Calculated results with some random noise added

Within approximate hybrid DFT (HSE06), a phosphorus–tantalum defect pair (P$_{Se}$–Ta$_{W}$) in 2H-tungsten(IV) selenide (P6$_{3}$/mmc) is found to have a binding energy (positive if they attract) (Fermi level at the conduction band's bottom) of -0.8 eV. A germanium–carbon defect pair (Ge$_{Si}$–C$_{i}$) in 4H-carborundum was studied in approximate hybrid DFT (HSE06), where its binding energy (positive if they attract) (Ge_Si(0) + C_i(-2) → Ge_Si–C_i(-2)) equals -0.15 eV. Vacancy-mediated fluorine diffusion on the oxygen sublattice in rhombohedral lithium metatantalate (charge state +1) was studied in approximate DFT (r2SCAN), where its migration barrier (at least along [1 2 -1]) equals 1.6 eV. A strontium–zirconium defect pair (Sr$_{La}$–Zr$_{La}$) in hexagonal lanthanum(III) oxide (P-3m1) was studied in approximate hybrid DFT (HSE06) (remark: the host may rearrange around Sr_La–Zr_La(+1)), where its transition level above valence band (+1/0) equals 0.62 eV. Within approximate hybrid DFT (HSE06), a lanthanum–tantalum defect pair (La$_{Zr}$–Ta$_{Zr}$) in monoclinic zirconium oxide is found to have a transition level above valence band (0/-1) of 4.58 eV. Within approximate DFT (r2SCAN), migration of the molybdenum interstitial in zinc(II) oxide (ZnO) (charge state +3, unpaired electrons: 3) (remark: In r2SCAN a form with the displaced host atom further from the guest, or the host further rearranged, lies up to 0.2 eV below the lowest compact form) is found to have a migration barrier (within the (0 0 1) plane) of 1.03 eV. Pd migration by the vacancy mechanism in TiN (Fm-3m) (rock-salt, on Ti's site, paired with a vacancy of Ti) was studied in approximate DFT (r2SCAN), where its migration barrier (in all three dimensions) equals 2.86 eV. An aluminum–nitrogen defect pair (Al$_{Mg}$–N$_{O}$) in magnesia (MgO) was studied in approximate hybrid DFT (HSE06), where its binding energy (positive if they attract) (Al_Mg(+1) + N_O(0) → Al_Mg–N_O(+1)) equals 0.05 eV. An aluminum–carbon defect pair (Al$_{Hf}$–C$_{O}$) in hafnium zirconate (HfZrO$_{4}$) (Pc) (ordered alloy) was studied in approximate hybrid DFT (HSE06), where its binding energy (positive if they attract) (Al_Hf(-1) + C_O(+1) → Al_Hf–C_O(0)) equals 1.49 eV. Within approximate DFT (r2SCAN), migration of the arsenic interstitial in α-quartz silicon dioxide (charge state -1) is found to have a migration barrier (along [0 0 1]) of 0.34 eV. A tungsten–hydrogen defect pair (W$_{Mo}$–H$_{i}$) in 2H-molybdenum(IV) sulfide was studied in approximate hybrid DFT (HSE06), where its binding energy (positive if they attract) (Fermi level at the valence band's top) equals 0.18 eV. Vacancy-mediated lanthanum diffusion on the gallium sublattice in gallium(III) nitride (GaN) (charge state -3) was studied in approximate DFT (r2SCAN), where its migration barrier (within the (0 0 1) plane) equals 2.59 eV. Migration of the titanium interstitial in tetragonal stannous oxide (charge state +2) was studied in approximate DFT (r2SCAN) (remark: r2SCAN's barrier changed by +0.40 eV from the smaller supercell to the larger, so it may not be converged in the cell's size), where its migration barrier (within the (0 0 1) plane) equals 2.38 eV. A tin–carbon defect pair (Sn$_{Si}$–C$_{i}$) in elemental silicon (Si) was studied in approximate hybrid DFT (HSE06), where its binding energy (positive if they attract) (Sn_Si(0) + C_i(-1) → Sn_Si–C_i(-1)) equals 0.3 eV. Within approximate hybrid DFT (HSE06), vacancy-mediated indium diffusion on the gallium sublattice in gallium(III) antimonide (GaSb) (charge state -3) is found to have a migration barrier (in all three dimensions) of 2.02 eV. A hafnium–phosphorus defect pair (Hf$_{Si}$–P$_{Si}$) in beta-trisilicon tetranitride was studied in approximate hybrid DFT (HSE06) (remark: some electrons of Hf_Si–P_Si(-5) may be the host's own; Hf_Si–P_Si(-5) may not be converged; some electrons of Hf_Si(-2) may be the host's own; some electrons of P_Si(-3) may be the host's own), where its binding energy (positive if they attract) (Hf_Si(-2) + P_Si(-3) → Hf_Si–P_Si(-5)) equals 0.6 eV. Within approximate hybrid DFT (HSE06), S on N's site next to interstitial H in BN (F-43m) is found to have a binding energy (positive if they attract) (between neutral defects) of 3.51 eV. Mg on Hf's site next to W on Hf's site in monoclinic HfO2 (P21/c) was studied in approximate hybrid DFT (HSE06) (remark: the host may rearrange around Mg_Hf–W_Hf(+2)), where its transition level above valence band (+2/0) equals 0.91 eV. Within approximate DFT (r2SCAN), B migration by the interstitial mechanism in Ag (Fm-3m) (fcc) is found to have a migration barrier (in all three dimensions) of 0.79 eV. Within approximate hybrid DFT (HSE06), substitutional silicon on the yttrium site (Si$_{Y}$) in cubic yttrium(III) oxide is found to have a transition level above valence band (+1/-1) of 4.29 eV. A vacancy–fluorine defect pair (V$_{Ge}$–F$_{i}$) in germanium (Ge) was studied in approximate hybrid DFT (HSE06), where its transition level above valence band (+1/0) equals -0.16 eV. N on O's site next to Zr on Sc's site in cubic Sc2O3 (Ia-3) was studied in approximate hybrid DFT (HSE06), where its transition level above valence band (+2/+1) equals 1.75 eV. Within approximate DFT (r2SCAN), Ge migration by the vacancy mechanism in Al (Fm-3m) (fcc, on Al's site, paired with a vacancy of Al) is found to have a migration barrier (in all three dimensions) of 0.81 eV. Within approximate hybrid DFT (HSE06), a nitrogen substitutional (N$_{C}$) in diamond (carbon) is found to have a transition level above valence band (+1/0) of 2.95 eV. An yttrium–zirconium defect pair (Y$_{Al}$–Zr$_{Al}$) in alpha-aluminium oxide was studied in approximate hybrid DFT (HSE06) (remark: some electrons of Y_Al–Zr_Al(-2) may be the host's own; some electrons of Y_Al–Zr_Al(-3) may be the host's own), where its transition level above valence band (-2/-3) equals 7.9 eV. Within approximate hybrid DFT (HSE06), a nitrogen–hydrogen defect pair (N$_{O}$–H$_{i}$) in rutile stannic oxide (P4$_{2}$/mnm) is found to have a binding energy (positive if they attract) (N_O(+1) + H_i(+1) → N_O–H_i(+2)) of 0.29 eV. Within approximate DFT (r2SCAN), vacancy-mediated manganese diffusion on the tantalum sublattice in WC-type tantalum mononitride is found to have a migration barrier (within the (0 0 1) plane) of 3.01 eV. Be migration by the interstitial mechanism in GeO2 (P42/mnm) (rutile, charge +2) was studied in approximate DFT (r2SCAN), where its migration barrier (along [0 0 1]) equals 0.24 eV. A silicon–vacancy defect pair (Si$_{Al}$–V$_{Al}$) in aluminium nitride (AlN) was studied in approximate hybrid DFT (HSE06) (remark: v_Al can rearrange into a lower defect), where its binding energy (positive if they attract) (Fermi level at the conduction band's bottom) equals 1.7 eV. Within approximate hybrid DFT (HSE06), an arsenic-on-boron antisite (As$_{B}$) in zinc blende boron monoarsenide is found to have a transition level above valence band (+1/0) of 1.48 eV. Within approximate hybrid DFT (HSE06), a carbon–vacancy defect pair (C$_{Si}$–V$_{Ge}$) in zinc blende SiGe (F-43m) (ordered alloy) (remark: C_Si–v_Ge(0) can rearrange into a lower defect; C_Si(0) can rearrange into a lower defect; v_Ge(0) can rearrange into a lower defect) is found to have a binding energy (positive if they attract) (Fermi level at the valence band's top) of 0.63 eV. Within approximate DFT (r2SCAN), vacancy-mediated boron diffusion on the indium sublattice in bixbyite indium sesquioxide (charge state -3) is found to have a migration barrier (in all three dimensions) of 2.37 eV.